Surrogate-model predictions

4H-SiC, Be_Si-K_C complex | ML-estimated HSE06 (remark: shallow levels aren't counted) | ε(0/-1) referenced to the valence band edge: 1.72 eV
polar orthorhombic HfO2, +2 state of mobile interstitial Cr | surrogate r2SCAN | migration barrier: 2.72 eV
θ-Al2O3, C_O-H_i complex | estimated HSE06 | binding energy (positive if they attract) (between neutral defects): 3.94 eV